Estimated by a model fitted to DFT

Compound; Method; Remark; Result
fcc silver(100)/rhombohedral KDyS2(0001); surrogate r2SCAN+rVV10; this method failed a lab check: work of separation; work per unit area to separate the interface into two free surfaces 0.3 J m⁻²
orthorhombic OsAs2(010)/chalcopyrite magnesium germanium phosphide (110); surrogate r2SCAN+rVV10; -; work per unit area to separate the interface into two free surfaces 1.85 J m⁻²
fcc rhodium(111)/cubic lanthanum tristannide (110); surrogate r2SCAN+rVV10; -; work per unit area to separate the interface into two free surfaces 3.15 J m⁻²
tetragonal titanium hydride (101)/hexagonal Hf5Al3N(0001); surrogate r2SCAN+rVV10; -; work per unit area to separate the interface into two free surfaces 2.69 J m⁻²
hexagonal carbon(0001)/cubic scandium trialuminide (111); surrogate r2SCAN+rVV10; -; work per unit area to separate the interface into two free surfaces 0.35 J m⁻²
monoclinic zinc metasilicate (100)/trigonal SrGeTeO6(11-20); surrogate r2SCAN+rVV10; -; work per unit area to separate the interface into two free surfaces 1.33 J m⁻²
I41md NbP(001) on Fm-3m Cu(100); surrogate r2SCAN+rVV10; -; work per unit area to separate the interface into two free surfaces 3.63 J m⁻²
cubic gallium antimonide (110)/tetragonal barium orthostannate (001); surrogate r2SCAN+rVV10; -; work per unit area to separate the interface into two free surfaces 0.34 J m⁻²
Pnma TiB(001) on I41md NbAs(001); surrogate r2SCAN+rVV10; -; work per unit area to separate the interface into two free surfaces 4.17 J m⁻²
P63/mmc La(0001) on I41/amd CaCrO4(100); surrogate r2SCAN+rVV10; this method failed a lab check: work of separation; work per unit area to separate the interface into two free surfaces 2.57 J m⁻²
CsCl-type NdCd(100)/hexagonal Ta2GaC(0001); surrogate r2SCAN+rVV10; -; work per unit area to separate the interface into two free surfaces 3.21 J m⁻²
cubic Ni3Ge(110)/orthorhombic GeAsSe(001); surrogate r2SCAN+rVV10; this method failed a lab check: work of separation; work per unit area to separate the interface into two free surfaces 2.06 J m⁻²
Fm-3m NiSi2(111) on I41md TaP(103); surrogate r2SCAN+rVV10; -; work per unit area to separate the interface into two free surfaces 1.86 J m⁻²
Pbam Ti9Se2(010) on I41/amd YSi2(103); surrogate r2SCAN+rVV10; -; work per unit area to separate the interface into two free surfaces 1.91 J m⁻²
cubic Laves phase PrPt2(110)/half-Heusler HoNiSb(110); surrogate r2SCAN+rVV10; this method failed a lab check: work of separation; work per unit area to separate the interface into two free surfaces 2.54 J m⁻²
ditantalum boride (101) covered by scandium(0001); surrogate r2SCAN+rVV10; this method has passed no lab check, and failed one on pairs that react; reversible work per unit area to separate the interface into two free surfaces 3.9 J m⁻²